Estimated by a model fitted to DFT

When ThRh3(100) on top of LiOH(001) is calculated with estimated r2SCAN+rVV10 (remark: this method failed a lab check: work of separation), the work of separation W_sep is 0.61 J/m2.
When MgTi2O5(110) on top of GeAsSe(001) is calculated with estimated r2SCAN+rVV10, the work of separation W_sep is 0.35 J/m2.
We ran estimated r2SCAN+rVV10 on tetragonal YSi2(101) on top of SrTiO3(100) (remark: this method failed a lab check: work of separation) and found that its work of separation W_sep is 2 J/m2.
We ran estimated r2SCAN+rVV10 on Ta2C(0001) on top of Sr3Ti2O7(001) (remark: this method failed a lab check: work of separation) and found that its work of separation W_sep is 1.31 J/m2.
We ran estimated r2SCAN+rVV10 on I4/mmm TiAl3(101) on Fm-3m RbBr(100) (remark: this method failed a lab check: work of separation) and found that its work of separation W_sep is 0.36 J/m2.
We ran estimated r2SCAN+rVV10 on the Mo(110)/diamond-type C(111) interface (remark: this method failed its lab check) and found that its work of separation W_sep is 3.03 J/m2.
We ran estimated r2SCAN+rVV10 on Nb4N5(001) on top of Ca4Bi2O(001) (remark: this method failed a lab check: work of separation) and found that its work of separation W_sep is 1.57 J/m2.
When TlF3(010) on top of NiO(100) is calculated with estimated r2SCAN+rVV10, the work of separation W_sep is 1.49 J/m2.